Neural-network predictions (not first-principles results).

compound; symmetry; method; daylight through a 10 nm film [%]
Zr4CdAs; P4/mcc, No. 124; ML-r2SCAN; 24.0
Sr4IrSn8; Pmm2, No. 25; ML-r2SCAN; 36.7